a-TiO₁.₇₁N₀.₁₉ in contact with In₂AsP / ML-r2SCAN with hybrid band edges (remark: a learned potential made the glass; this method failed a lab check) / electron injection barrier: 1.38 eV
a-Ti₀.₇Pr₀.₃O₁.₁₃N₀.₄₈ in contact with GaN / ML-r2SCAN with hybrid band edges (remark: a learned potential made the glass; this method failed a lab check; 4f levels left out) / electron injection barrier: 0.48 eV
a-Hf₀.₈Nb₀.₂O₂.₁ in contact with ML MoTe₂ / ML-r2SCAN with hybrid band edges (remark: a learned potential made the glass; this method failed a lab check) / electron injection barrier: 0.98 eV
amorphous Y0.7Ga0.3O1.09N0.27 on Ge / ML-r2SCAN with hybrid band edges (remark: a learned potential made the glass; this method failed a lab check) / electron injection barrier: 1.84 eV
a-P₀.₇Y₀.₃O₂.₂ in contact with ML MoS₂ / ML-r2SCAN with hybrid band edges (remark: a learned potential made the glass; this method failed a lab check) / electron injection barrier: 3.28 eV
amorphous Y0.8Nb0.2O1.7 on SiGe3 / ML-r2SCAN with hybrid band edges (remark: a learned potential made the glass; this method failed a lab check) / electron injection barrier: 1.86 eV
amorphous La0.7In0.3O1.5 on Si / ML-r2SCAN with hybrid band edges (remark: a learned potential made the glass; this method failed a lab check) / electron injection barrier: 0.86 eV
amorphous Lu0.9Mg0.1O1.45 on GaN / ML-r2SCAN with hybrid band edges (remark: a learned potential made the glass; this method failed a lab check) / electron injection barrier: 1.29 eV